Estimates for ideal, clean interfaces

crystal & functional & remark & work of interfacial separation [J m⁻²] \\
\hline
VB(010) [Cmcm]/Ni₃P(100) [I4̄] stack & estimated r2SCAN+rVV10 & - & 4.96 \\
GaN(112̄0) [P6₃mc]/TlCl(100) [Pm3̄m] stack & estimated r2SCAN+rVV10 & - & 0.47 \\
LaNi₂(110) [Fd3̄m]/W(100) [Pm3̄n] stack & estimated r2SCAN+rVV10 & - & 3.91 \\
Ta₆S(001) [C2/c]/W₂C(010) [Pbcn] stack & estimated r2SCAN+rVV10 & - & 5.82 \\
PbSe(100) [Fm3̄m]/KLaS₂(101̄4) [R3̄m] stack & estimated r2SCAN+rVV10 & - & 0.81 \\
Gd₂BiO₂(103) [I4/mmm]/TiAlN₂(001) [P4/mmm] [rock salt (100)] stack & estimated r2SCAN+rVV10 & - & 1.46 \\
CoSn(202̄1) [P6/mmm]/GaN(101̄0) [P6₃mc] stack & estimated r2SCAN+rVV10 & this method failed a lab check: work of separation & 1.6 \\
Pm-3m HoTl(110) on Fm-3m PbSe(100) & estimated r2SCAN+rVV10 & this method failed a lab check: work of separation & 1.19 \\
Pm-3m HfRu(110) on P63/mmc Hf(0001) & estimated r2SCAN+rVV10 & - & 4.2 \\
Ti₂AlC(0001) [P6₃/mmc]/BeO₂H₂(101) [P2₁2₁2₁] stack & estimated r2SCAN+rVV10 & this method failed a lab check: work of separation & 1.7 \\
SiSe₂(100) [Ibam]/CdP₂(100) [Pna2₁] stack & estimated r2SCAN+rVV10 & - & 0.21 \\
Nb₅N₆(0001) [P6₃/mcm]/Mg(0001) [P6₃/mmc] stack & estimated r2SCAN+rVV10 & - & 1.44 \\
Pm-3m RuAl(110) on P3221 SiO2(10-10) & estimated r2SCAN+rVV10 & this method failed a lab check: work of separation & 2.71 \\
Ru(101̄1) [P6₃/mmc]/Al₂TiO₅(010) [Cmcm] stack & estimated r2SCAN+rVV10 & this method failed a lab check: work of separation & 1.39 \\
LaMg(111) [Pm3̄m]/PbTiO₃(110) [Pm3̄m] stack & estimated r2SCAN+rVV10 & this method failed a lab check: work of separation & 2.44 \\
Cmcm BaZnOS(010) on Pnma SrCaSi(101) & estimated r2SCAN+rVV10 & - & 0.65 \\
ThNi₂(101̄0) [P6/mmm]/Cu(110) [Fm3̄m] stack & estimated r2SCAN+rVV10 & - & 3.86 \\
TiO₂(100) [P4₂/mnm]/SrSe(100) [Fm3̄m] stack & estimated r2SCAN+rVV10 & - & 0.7 \\
NiAs(101̄0) [P6₃/mmc]/CuInTe₂(110) [I4̄2d] stack & estimated r2SCAN+rVV10 & this method failed a lab check: work of separation & 0.6 \\
Pnma MoGe2(101) on I4/mmm TiAl3(101) & estimated r2SCAN+rVV10 & - & 3.02 \\
TiTc(110) [Pm3̄m]/VB₂(101̄2) [P6/mmm] stack & estimated r2SCAN+rVV10 & - & 4.74 \\
Nb₃B₂(110) [P4/mbm]/HfTe₂(0001) [P3̄m1] stack & estimated r2SCAN+rVV10 & - & 1.74 \\
Pm-3m NbRh3(100) on Pm-3m CuAu3(100) & estimated r2SCAN+rVV10 & - & 4.84 \\
Pm-3m Ti3InN(100) on P63/mmc MoTe2(0001) & estimated r2SCAN+rVV10 & this method failed a lab check: work of separation & 1.08 \\